Learned estimates of DFT results for possibly hypothetical materials (not simulated directly):

ML-r²SCAN+rVV10 run on BaSc2Te4 (Pnma) finished: elastic constant C44 = 29.3 GPa
ML-DFT (r2SCAN) run on Al7Re14Si3 (Fm-3m) finished: elastic constant C44 = 121.5 GPa
ML-DFT (r2SCAN) run on Tm3Hf3ZnTc4Ru6W2 (R-3m) finished: elastic constant C44 = 68.1 GPa
ML-DFT (r2SCAN) run on Cu5S (Cmmm) finished: elastic constant C44 = 44.5 GPa